# Surrogate-model predictions for known or invented materials

With ML-r2SCANh, we obtain for Ti$_3$In$_4$Sn$_4$O$_{18}$ (titanium indium tin oxide) (P6$_3$/mmc) a static dielectric constant of 22.5.

With ML-r2SCAN+U, with HSE06's ε∞, we obtain for CrNiO$_4$ (chromium nickel oxide) (C2/m) a static dielectric constant of 8.7.

With ML-DFT (r2SCAN), we obtain for SrAg$_2$O$_2$ (strontium silver oxide) (I4$_1$/amd) a static dielectric constant of 19.4.

Calculations on AcInO$_3$ (actinium indium oxide) (C2) with ML-DFT (r2SCAN) yield a static dielectric constant of 18.3.

Calculations on CsTbBeCd$_4$Te$_7$ (Cm) with ML-r2SCAN+rVV10 and HSE06 yield a static dielectric constant of 11.4.

Calculations on K3Rb2BiO5 (C2/c) with ML-DFT (r2SCAN) yield a static dielectric constant of 9.0.

With ML-r2SCAN and HSE06, we obtain for BaCuPa2O7 (P21/m) a static dielectric constant of 20.0.

Calculations on RbTl$_4$Al$_5$Ge$_5$O$_{20}$ (P$\bar{4}$) with ML-hybrid DFT (HSE06) yield a static dielectric constant of 11.1.

With ML-r2SCANh, we obtain for Sr$_6$CdHf(BO$_3$)$_6$ (R$\bar{3}$) a static dielectric constant of 11.5.

With ML-r2SCAN and r2SCAN+rVV10, we obtain for K$_2$Cu$_2$ZrTe$_4$ (potassium copper zirconium telluride) (C222) a static dielectric constant of 9.5.

Calculations on copper zinc germanium sulfide (P$\bar{4}$2m) with ML-r2SCANh yield a static dielectric constant of 9.7.

With ML-r2SCAN and r2SCAN+rVV10, we obtain for BiSc$_3$Te$_6$ (bismuth scandium telluride) (P2/m) a static dielectric constant of 31.3.

Calculations on Na$_2$Cr$_3$Zr$_4$Si$_3$O$_{24}$ (C2) with ML-DFT (r2SCAN) yield a static dielectric constant of 12.4.

Calculations on CaS$_2$P$_2$ (P6$_3$/mmc) with ML-r2SCANh yield a static dielectric constant of 7.9.

Calculations on Rb$_9$NbI$_2$O$_{24}$ (I$\bar{4}$2m) with ML-hybrid DFT (HSE06) yield a static dielectric constant of 7.6.

With ML-DFT (r2SCAN), we obtain for Eu$_2$O$_3$ (europium oxide) (Ia$\bar{3}$) a static dielectric constant of 14.2.

Calculations on CaAlF5 (P4/mbm) with ML-DFT (r2SCAN) yield a static dielectric constant of 5.90.

With ML-hybrid DFT (HSE06), we obtain for Ca$_2$Sc$_2$(CN$_2$)N$_2$ (P6$_3$/mmc) a static dielectric constant of 20.7.

With ML-r2SCAN+rVV10 and HSE06, we obtain for V2C4S13 (P-1) a static dielectric constant of 6.54.

With ML-r2SCAN+U, with PBEsol+U's ε∞, we obtain for MnZrO4 (P21) a static dielectric constant of 29.2.

With ML-DFT (r2SCAN), we obtain for Sr$_2$H$_{24}$C$_{15}$S$_8$O$_{17}$ (P4/nmm) a static dielectric constant of 5.28.

With ML-r2SCAN+U and HSE06, we obtain for Sr$_2$MnCrO$_6$ (strontium manganese chromium oxide) (P$\bar{1}$) a static dielectric constant of 50.0.

Calculations on NbVO5 (Pnma) with ML-r2SCAN+U+rVV10 yield a static dielectric constant of 30.2.

With ML-r2SCAN+U, with HSE06's ε∞, we obtain for CaFe2O4-type BaGd$_2$O$_4$ a static dielectric constant of 20.2.

With ML-r2SCAN and HSE06, we obtain for BaSiBO$_4$F (P2$_1$/c) a static dielectric constant of 8.1.

With ML-r2SCAN and r2SCAN+rVV10, we obtain for NH$_4$Zn$_2$(BO$_3$)Cl$_2$ (R3) a static dielectric constant of 5.46.

Calculations on Mg9UAs5N3 (Fm-3m) with ML-DFT (r2SCAN) yield a static dielectric constant of 30.2.

With ML-DFT (r2SCAN), we obtain for HBO2 (P21) a static dielectric constant of 6.16.

Calculations on La2SeS2 (Immm) with ML-DFT (r2SCAN) yield a static dielectric constant of 13.8.

Calculations on Mn2FeNbO6 (R3) with ML-r2SCANh yield a static dielectric constant of 27.7.

With ML-DFT (r2SCAN), we obtain for Cs6K2H12Pd3Ru (Fm-3m) a static dielectric constant of 10.0.

With ML-r2SCAN and r2SCAN+rVV10, we obtain for Li$_3$NbTe$_8$As$_2$S$_{15}$ (Cmm2) a static dielectric constant of 27.7.